# Estimates from a network trained on simulations for known or invented materials

With ML-r²SCAN+rVV10, we obtain for tetragonal Ga₂AsP(100) [zincblende (110)] with a cubic SrPd₂(100) overlayer, coincidence cell 3 (remark: this method failed a lab check) an interface separation energy of 1.7 J/m2.
Calculations on cubic Si(111) with a trigonal La₂O₃(0001) overlayer, coincidence cell 3 with ML-r²SCAN+rVV10 (remark: this method failed a lab check) yield an interface separation energy of 1.6 J/m2.
Calculations on Sr₂PdMnAs₄ in Amm2 with ML-r²SCAN yield a modulus of rigidity of 27 GPa.
With ML-r²SCAN, we obtain for ScGeNbO₆ in Pna2₁ a clamped-ion dielectric permittivity ε(∞) of 4.9.
With ML-r²SCAN, we obtain for non-crystalline B₁₉Zr₉.₅Ti₈O₆₃.₅ (remark: a learned potential made the glass) a DC dielectric constant of 12.
With ML-r²SCAN, we obtain for Y₂Fe₂S₅ in Cmc2₁ (at 300 K) a monoisotopic lattice thermal conductivity of 1.2 W/m-K.
With ML-HSE, we obtain for the Cr(Al) defect in AlN (aluminium nitride) in P4₂/mnm (remark: further charges may be stable) a (0/1-) defect level above the top of the valence band of 3.8 eV.
Calculations on Zn3GaB2N5 in P4/mbm (at 300 K) with ML-r²SCAN yield a monoisotopic lattice thermal conductivity of 13 W/m-K.